Values estimated by a neural network for known or invented materials (not simulated directly).

| Crystal | Space group | Functional | Remark | top zone-centre optical mode [1/cm] |
|---|---|---|---|---|
| Sr2Sc2Ni3Pb3O14 | P-1, no. 2 | ML-r²SCANh | without LO-TO splitting | 635 |
| Y3Cu3O8 | Cmc21 | ML-r²SCAN+U | without LO-TO splitting | 631 |
| MnV2O6 (manganese metavanadate) | P-31m, no. 162 | ML-r²SCAN+U | without LO-TO splitting | 730 |
| Mo2O3(PO4)2 | Cm, no. 8 | ML-r²SCAN+U | without LO-TO splitting | 1223 |
| Sc2TeO6 (scandium tellurate) | P42/mnm, no. 136 | ML-PBE0 | without LO-TO splitting | 796 |
| AgHg2PSe4 | Pnnn, no. 48 | ML-r2SCAN meta-GGA | without LO-TO splitting | 425 |
| ordered Ga0.25In0.75Sb | P-43m, no. 215 | ML-r²SCAN+rVV10 | without LO-TO splitting | 197 |
| Mn3TeO6 | R-3 | ML-r²SCAN+U | without LO-TO splitting | 709 |
| Ba5Ga6O14 | P21/c, no. 14 | ML-r2SCAN meta-GGA | without LO-TO splitting | 750 |
| Na3Cu8Au4F40 | P-1, no. 2 | ML-r2SCAN meta-GGA | without LO-TO splitting | 646 |
| Sn5Se7 | C2/m, no. 12 | ML-r²SCAN+rVV10 | without LO-TO splitting | 205 |
| LuTiSbO2 | Cmcm, no. 63 | ML-r2SCAN meta-GGA | without LO-TO splitting | 601 |
| SrNdScZrO6 | I-42d, no. 122 | ML-DFT-LDA | without LO-TO splitting | 742 |
| GeTeSe | Immm, no. 71 | ML-r²SCAN+rVV10 | without LO-TO splitting | 284 |
| Hf2CP | R-3m | ML-r2SCAN meta-GGA | without LO-TO splitting | 556 |
| Gd2MgHfO6 | Ibca, no. 73 | ML-r2SCAN meta-GGA | without LO-TO splitting | 682 |
| Ta3Sb(PO4)6 | R3 | ML-r2SCAN meta-GGA | without LO-TO splitting | 1274 |
| Mg2V2O7 (magnesium pyrovanadate) | C2/m, no. 12 | ML-r²SCANh | without LO-TO splitting | 998 |
| SrFeTeC6 | C2, no. 5 | ML-r²SCAN+U | without LO-TO splitting | 1755 |
| Sr2Ca3O4Cl2 | I4/mmm, no. 139 | ML-r2SCAN meta-GGA | without LO-TO splitting | 520 |
| CaSn2BiF13 | C2/c, no. 15 | ML-r²SCAN+rVV10 | without LO-TO splitting | 623 |
| MnCo4Si5 | P4/mmm, no. 123 | ML-r2SCAN meta-GGA | without LO-TO splitting | 440 |
| Ba3NaLa2ZnSnSb5 | Cc, no. 9 | ML-r²SCAN+rVV10 | without LO-TO splitting | 185 |
| Y2Se2S | Immm, no. 71 | ML-r²SCAN+rVV10 | without LO-TO splitting | 272 |